Properties predicted by machine learning for known or invented materials (not first-principles results)

ML-r²SCAN with HSE06 band edges predicts that Gd substituting for Cu (Gd_Cu) in enargite (Cu3AsS4) (in the growth that favours it most) (remark: further charges may be stable) has a formation energy (charge +2, Fermi level at VBM) of 1.51 eV.